Surrogate-model predictions

Formula, Method, Remark, Interfacial work of separation [J m-2]
Co2FeSi(110) [Fm-3m]/WS2(0001) [P63/mmc] stack, ML-estimated r2SCAN+rVV10, this method failed a lab check: work of separation, 0.9
InF3(01-12) [R-3c]/ThO2(110) [Fm-3m] stack, ML-estimated r2SCAN+rVV10, -, 0.8
Cr3C2(100) [Pnma]/LaCuO3(01-12) [R-3c] stack, ML-estimated r2SCAN+rVV10, -, 6.1
SiTe2(01-11) [P-3m1]/Ag(111) [Fm-3m] stack, ML-estimated r2SCAN+rVV10, -, 0.9
P4/mmm CoPt(001) on Pm-3m RbCaF3(100), ML-estimated r2SCAN+rVV10, this method failed a lab check: work of separation, 0.6
Pnma Co2Si(100) on P42/nmc HfO2(100), ML-estimated r2SCAN+rVV10, this method failed a lab check: work of separation, 2.1
ThGe(100) [Fm-3m]/Ni3Sn4(001) [C2/m] stack, ML-estimated r2SCAN+rVV10, -, 1.9
Ti(0001) on Pd-ended PdCoO2(0001) (delafossite structure), ML-estimated r2SCAN+rVV10, "this method has passed no lab check, and failed one on pairs that react", 6.6
AlTaO4(010) [Pbcn]/MoSe2(0001) [P63/mmc] stack, ML-estimated r2SCAN+rVV10, -, 0.4
Fe(100) [Im-3m]/Ta2B(101) [I4/mcm] stack, ML-estimated r2SCAN+rVV10, -, 4.8
Mn2Au(001) [I4/mmm]/Tb2O2Te(101) [I4/mmm] stack, ML-estimated r2SCAN+rVV10, this method failed a lab check: work of separation, 1.7
MgB2(0001) [P6/mmm]/Li(100) [Im-3m] stack, ML-estimated r2SCAN+rVV10, -, 3.9